Output of a DFT surrogate for real and hypothetical materials (not calculations)

| Formula | Space group | Case | Theory | Remark | Result |
|---|---|---|---|---|---|
| Ag$_2$Ge$_2$S$_3$ | R-3m | (0001) face | ML-r²SCAN | - | surface energy γ 0.21 J m-2 |
| amorphous silicon hafnium boron oxide (Hf/(Si+Hf+B) = 0.19, B/(Si+Hf+B) = 0.11) | - | - | ML-r2SCAN+rVV10 | a learned potential made the glass | ΔE$_f$ -3.04 eV atom⁻¹ |
| amorphous niobium aluminum boron oxide (Nb$_{0.81}$Al$_{0.12}$B$_{0.07}$O$_{2.31}$) | - | - | ML-r2SCAN+rVV10 | a learned potential made the glass | gravimetric density 3.96 g/cm³ |
| Na$_2$PdSe$_2$ | Cmc2$_1$ | point defect Pd$_\text{Na}$, at the allowed chemical potentials that minimize its formation energy | ML-r2SCAN with HSE06 band edges | further charges may be stable | formation energy for E$_F$ in the middle of the band gap 0.93 eV |
| YMnGa3Si4 | Cmc21 | - | ML-r²SCAN | - | ΔE$_f$ -0.22 eV atom⁻¹ |
| amorphous Sb19Ga8Se41Te32 | - | - | ML-r2SCAN+D3 | a learned potential made the glass | estimated energy gap excluding band tails 1.06 eV |
| Ba$_3$Sn$_2$N$_2$ | P2$_1$/m | - | ML-r²SCAN | - | intraband plasma energy at the r2SCAN level 2.08 eV |
| amorphous Co-Hf-Ni-Al (18 at.% Hf, 12 at.% Ni and 6 at.% Al, balance Co) | - | - | ML-r²SCAN | a learned potential made the glass | ΔE$_f$ -0.10 eV atom⁻¹ |